Approximate values: calculated results with some random noise added.

Our approximate HSE06 estimate of the trap level E<sub>t</sub> − E<sub>v</sub> (0/−) for La on Zr's site next to Nb on Zr's site in monoclinic ZrO2 (P21/c) is about 4.34 eV.
System: Ti<sub>Al</sub>–Ge<sub>Al</sub> in sapphire (Al<sub>2</sub>O<sub>3</sub>) (remark: some electrons of Ge_Al–Ti_Al(-3) may be the host's own); functional: approximate PBE0; trap level E<sub>t</sub> − E<sub>v</sub> (3−/4−): 7.9 eV.
When Mg on B's site next to a vacancy of B in h-BN (P63/mmc) (remark: Mg_B–v_B(-1) has rearranged away from the named sites; Mg_B–v_B(-2) may not be converged; Mg_B–v_B can rearrange into a lower defect) is treated with approximate r²SCAN, the trap level E<sub>t</sub> − E<sub>v</sub> (−/2−) is 2.97 eV.
Based on approximate PBE0, the trap level E<sub>t</sub> − E<sub>v</sub> (+/0) for v<sub>O</sub>–Ga<sub>Sn</sub> in cassiterite (SnO<sub>2</sub>) (remark: at or just beyond a band edge in HSE06) is estimated at 3.7 eV.
Our approximate PBE0 estimate of the trap level E<sub>t</sub> − E<sub>v</sub> (−/2−) for Ti on Hf's site next to a vacancy of Hf in monoclinic HfO2 (P21/c) (remark: the host may rearrange around Ti_Hf–v_Hf(-1); the host may rearrange around Ti_Hf–v_Hf(-2); Ti_Hf–v_Hf can rearrange into a lower defect) is 2.28 eV.
Modelling Mg<sub>Al</sub>–C<sub>Al</sub> in alpha-Al<sub>2</sub>O<sub>3</sub> (R-3c) with approximate HSE06, one finds that the trap level E<sub>t</sub> − E<sub>v</sub> (0/−) is 5.0 eV.
Within approximate PBE0, the trap level E<sub>t</sub> − E<sub>v</sub> (−/2−) for F on O's site next to a vacancy of O in hexagonal La2O3 (P-3m1) comes to about 4.9 eV.
With exchange and correlation described by approximate HSE06, the trap level E<sub>t</sub> − E<sub>v</sub> (+/0) for Fe<sub>Ga</sub>–Ca<sub>Ga</sub> in monoclinic Ga<sub>2</sub>O<sub>3</sub> is about 0.1 eV.
The trap level E<sub>t</sub> − E<sub>v</sub> (0/−) for N<sub>C</sub>–Ge<sub>C</sub> in diamond (C), according to approximate r²SCAN, is 4.02 eV.
Applied to S<sub>O</sub>–Ca<sub>Hf</sub> in m-HfO<sub>2</sub> (remark: the host may rearrange around Ca_Hf–S_O(+6); Ca_Hf–S_O(+6) may not be converged; Ca_Hf–S_O(+4) may not be converged), approximate PBE0 gives the trap level E<sub>t</sub> − E<sub>v</sub> (6+/4+) as about 1.01 eV.
With exchange and correlation described by approximate PBE0, the trap level E<sub>t</sub> − E<sub>v</sub> (2−/4−) for Ga on Hf's site next to W on Hf's site in HfZrO4 (Pc, an ordered alloy) (remark: some electrons of Ga_Hf–W_Hf(-4) may be the host's own; a level of Ga_Hf–W_Hf may be missing) is 5.02 eV.
Approximate r²SCAN | Ca on Zr's site next to Cl on O's site in monoclinic ZrO2 (P21/c) (remark: the host may rearrange around Ca_Zr–Cl_O(+2); a lower state of Ca_Zr–Cl_O(+2) may be missing; the host may rearrange around Ca_Zr–Cl_O(+1)) | trap level E<sub>t</sub> − E<sub>v</sub> (2+/+) | -0.7 eV
Question: For v<sub>S</sub>–v<sub>Mo</sub> in 2H-MoS<sub>2</sub> (P6<sub>3</sub>/mmc) (remark: v_Mo–v_S(-3) may not be converged), what is the trap level E<sub>t</sub> − E<sub>v</sub> (2−/3−) in approximate r²SCAN? Answer: about 1.30 eV.
The approximate r²SCAN value of the trap level E<sub>t</sub> − E<sub>v</sub> (0/2−) for O<sub>i</sub>–Al<sub>Y</sub> in bixbyite Y<sub>2</sub>O<sub>3</sub> is 1.5 eV.
We report the approximate HSE06 trap level E<sub>t</sub> − E<sub>v</sub> (0/−) for La<sub>Al</sub>–Ca<sub>Al</sub> in sapphire (Al<sub>2</sub>O<sub>3</sub>) as about 1.2 eV.
What does approximate HSE06 give for the trap level E<sub>t</sub> − E<sub>v</sub> (0/3−) of v<sub>Sr</sub>–Al<sub>Ti</sub> in tetragonal SrTiO<sub>3</sub> (remark: sensitive to the host's soft mode; the perfect host can distort, which the reference lacks; the host may rearrange around Al_Ti–v_Sr(0))? 0.82 eV.
With the approximate HSE06 functional, the trap level E<sub>t</sub> − E<sub>v</sub> (+/0) for a vacancy of C next to a vacancy of C in 4H-SiC (P63mc) works out to 1.81 eV.
The approximate PBE0 number for the trap level E<sub>t</sub> − E<sub>v</sub> (2−/3−) of v<sub>O</sub>–v<sub>Hf</sub> in monoclinic ordered Hf<sub>0.5</sub>Zr<sub>0.5</sub>O<sub>2</sub> (Pc, ordered alloy) is 4.8 eV.
